Estimates for ideal, clean interfaces

When Pt(110) with a Ta$_2$GaC(0001) overlayer is calculated with ML-predicted r²SCAN+rVV10, the W$_{sep}$ is 6.24 J m-2. We ran ML-predicted r²SCAN+rVV10 on TaB(010) with a PaAs(100) overlayer and found that its W$_{sep}$ is 3.38 J m-2. When the Ce(001)–VN(001) (rock salt structure) interface is calculated with ML-predicted r²SCAN+rVV10 (remark: this method has passed no lab check, and failed one on pairs that react), the W$_{sep}$ is 2.51 J m-2. When MoO$_3$(100) with a Pd$_3$Te$_2$(010) overlayer is calculated with ML-predicted r²SCAN+rVV10 (remark: this method failed a lab check: work of separation), the W$_{sep}$ is 0.82 J m-2. When ThP(100) with a TbAs(100) overlayer is calculated with ML-predicted r²SCAN+rVV10, the W$_{sep}$ is 1.8 J m-2. We ran ML-predicted r²SCAN+rVV10 on AlNbO$_4$(001) with an AuBr(001) overlayer and found that its W$_{sep}$ is 0.19 J m-2. When Immm Nb3B4(001) on Fd-3m Si(110) is calculated with ML-predicted r²SCAN+rVV10 (remark: this method failed a lab check: work of separation), the W$_{sep}$ is 3.88 J m-2. When PtCoO$_2$(0001) with a PdAs$_2$(111) overlayer is calculated with ML-predicted r²SCAN+rVV10, the W$_{sep}$ is 4.36 J m-2. We ran ML-predicted r²SCAN+rVV10 on Im-3m Mo(110) on Pbcn MgNb2O6(100) (remark: this method failed a lab check: work of separation) and found that its W$_{sep}$ is 1.14 J m-2. When ThO$_2$(111) with a MoGe$_2$(100) overlayer is calculated with ML-predicted r²SCAN+rVV10 (remark: this method failed a lab check: work of separation), the W$_{sep}$ is 0.69 J m-2. We ran ML-predicted r²SCAN+rVV10 on WP$_2$(010) with a MoP(10$\bar{1}$0) overlayer and found that its W$_{sep}$ is 1.93 J m-2. We ran ML-predicted r²SCAN+rVV10 on KNdTe$_2$(0001) with a K$_2$S(111) overlayer and found that its W$_{sep}$ is 0.48 J m-2. When Zn$_2$SnO$_4$(010) [spinel (110)] with an InTe(110) overlayer is calculated with ML-predicted r²SCAN+rVV10 (remark: this method failed a lab check: work of separation), the W$_{sep}$ is 1.28 J m-2. We ran ML-predicted r²SCAN+rVV10 on Ni(100) with an Y$_4$C$_5$(100) overlayer and found that its W$_{sep}$ is 2.3 J m-2. When CdCN$_2$(01$\bar{1}$2) with a CaMg$_2$As$_2$(0001) overlayer is calculated with ML-predicted r²SCAN+rVV10, the W$_{sep}$ is 0.74 J m-2. We ran ML-predicted r²SCAN+rVV10 on Sb$_2$Te$_3$(0001) with a CuSe$_2$(010) overlayer (remark: this method failed a lab check: work of separation) and found that its W$_{sep}$ is 0.32 J m-2.